Machine-learning estimates, not calculations

ML-predicted HSE06 gives Si on Zr's site next to Te on O's site in monoclinic ZrO2 (space group P21/c) a pairing energy for (Si_{Zr}–Te_{O})⁰ formed from Si_{Zr}⁰ + Te_{O}⁰ (energy cost of separating the pair) of 1.88 eV.